Estimated by a model fitted to DFT

| Compound | Symmetry | Case | Theory | Remark | Result |
|---|---|---|---|---|---|
| rutile TiO2 | P42/mnm | Nb replacing a Ti atom paired with W substituting for Ti | ML-HSE06 | - | pair binding energy at total charge +1 0.08 eV |
| wurtzite AlN | - | Li substituting for Al paired with a missing Al atom | ML-predicted HSE06 | - | binding energy at E_F = mid-gap -0.95 eV |
| monoclinic HfO2 | - | interstitial Fe as a nearest neighbour of a single Si atom replacing Hf | surrogate HSE06 | - | binding energy (positive if they attract) (Si_Hf(0) + Fe_i(+2) → Si_Hf–Fe_i(+2)) 1.48 eV |
| In0.5Ga0.5As, with In and Ga in alternate (001) planes (the real alloy is mostly random) | - | nearest-neighbour configuration of Li substituting for Ga and the As monovacancy | surrogate HSE06 | shallow levels aren't counted | ε(+1/-1) above the valence band maximum 0.11 eV |
| sapphire (Al2O3) | - | substitutional Ca on the Al site directly beside N at an interstitial site | ML-estimated HSE06 | - | association energy for Ca_Al(0) + N_i(+2) → Ca_Al–N_i(+2) 1.29 eV |
| baddeleyite (zirconia) | - | complex of Cr in an interstitial position and vanadium in an interstitial position | ML-predicted DFT-HSE06 | shallow levels aren't counted | double donor level (2+/+) above E_v 3.51 eV |
| rhombohedral LiTaO3 | - | diffusing Ru interstitials, q = +3 | ML-estimated r2SCAN | - | migration barrier 2.34 eV |
| 4H-SiC | - | titanium at a silicon site next to titanium replacing a silicon atom | ML-predicted HSE06 | - | binding energy of the 0 complex 0.11 eV |
| hexagonal La2O3 | P-3m1 | S on the O sublattice next to one Cu atom in place of a host La atom | ML-estimated HSE06 | shallow levels aren't counted | position of the +2/0 level above the VBM 2.19 eV |
| zinc-blende GaAs | - | C_Ga-Lu_Ga complex | estimated HSE06 | shallow levels aren't counted | distance of the 0/-1 level below the conduction band 0.13 eV |
| β-Ga2O3 | - | complex of a hafnium atom occupying a gallium site and interstitial lithium | ML-HSE06 | - | stabilization energy of the pair in Hf_Ga(+1) + Li_i(+1) → Hf_Ga–Li_i(+2) -0.39 eV |
| bixbyite Sc2O3 | - | complex of carbon replacing an oxygen atom and gallium replacing a scandium atom | estimated HSE06 | - | binding energy of the neutral pair 1.1 eV |
| GaSb | F-43m | Ta migration by the interstitial mechanism, zinc-blende, charge +2 | ML-predicted HSE06 | - | migration barrier 1.7 eV |
| HfSiO4 | I41/amd | nearest-neighbor pair of a fluorine interstitial and phosphorus on the oxygen site | ML-predicted HSE06 | shallow levels aren't counted | CBM-referenced depth of ε(+3/+2) 5.17 eV |
| wurtzite GaN | - | nearest-neighbor pair of a Ga_i interstitial and a fluorine atom at an interstitial site | estimated HSE06 | - | binding energy at E_F = the conduction band's bottom 1.11 eV |
| SiO2 | P3221 | substitutional Br on the O sublattice diffusing with a O vacancy in charge state +1, α-quartz | ML-predicted r2SCAN | - | long-range migration barrier 4.73 eV |
| tungstenite (WS2) | P63/mmc | substitutional B on the W sublattice paired with Nb substituting for W | ML-HSE06 | - | complex binding energy with E_F at the conduction band's bottom -1.27 eV |
| zinc-blende InP | F-43m | Se at a site normally held by P adjacent to B on the In sublattice | ML-HSE06 | - | energy lowering upon pairing, B_In(0) + Se_P(+1) → B_In–Se_P(+1) 0 eV |
| fluorite-type CoSi2 | - | Ti_Si–V_Si complex | estimated r2SCAN | - | migration enthalpy 1.96 eV |
| Y3Al5O12 | - | Sb_i in the +3 charge state, garnet | ML-estimated r2SCAN | - | migration energy 1.46 eV |
| cubic BN | - | C on the B sublattice and Cu at an interstitial site side by side | ML-HSE06 | - | binding energy (positive if they attract) (Fermi level at the conduction band's bottom) 1.97 eV |
| silicon | - | Be_i-Ni_i complex | estimated HSE06 | - | binding energy with pair and constituents neutral 0.41 eV |
| ZnSe | F-43m | Nb migration by the vacancy mechanism, zinc-blende, on Zn's site, paired with a vacancy of Zn, charge -2 | surrogate HSE06 | - | kinetic barrier to long-range diffusion 1.67 eV |
| 2H-MoS2 | P63/mmc | Al on Mo's site next to W on Mo's site | ML-predicted HSE06 | shallow levels aren't counted | -1/-2 charge-state transition energy above the VBM 0.51 eV |
| β-Si3N4 | - | germanium in place of one silicon atom paired with interstitial lithium | ML-predicted HSE06 | shallow levels aren't counted | thermodynamic +1/-1 level above the valence band 3.79 eV |
| 2H-WSe2 | - | O-on-Se substitution and Ba substituting for W side by side | ML-predicted HSE06 | - | binding energy of the pair in charge state +1 1.22 eV |
| C | Fd-3m | Cl atom at an interstitial site beside a B atom occupying a C site | ML-predicted HSE06 | shallow levels aren't counted | (+1/0) level measured from the valence band maximum 0.03 eV |
| MgO | Fm-3m | H at an interstitial site next to a single Be interstitial | ML-estimated HSE06 | shallow levels aren't counted | transition level above valence band (+1/-1) 6.3 eV |
| hexagonal GeO2 | - | silver atom occupying a germanium site next to manganese replacing a germanium atom | ML-predicted HSE06 | shallow levels aren't counted | -1/-2 transition level relative to the CBM (downward) 2.44 eV |
| CdTe | F-43m | F interstitial in the -1 charge state, zinc-blende | ML-r2SCAN | - | migration enthalpy 0.93 eV |
| ZnS | F-43m | W migration by the interstitial mechanism, zinc-blende, charge 0 | ML-predicted HSE06 | - | migration barrier 1.22 eV |
| germanium | - | complex of a substitutional In impurity and the vanadium interstitial | surrogate HSE06 hybrid DFT | - | complex binding energy (positive if bound) for In_Ge′ + vanadium_i^{••} -> (In_Ge-vanadium_i)^{•} 0.81 eV |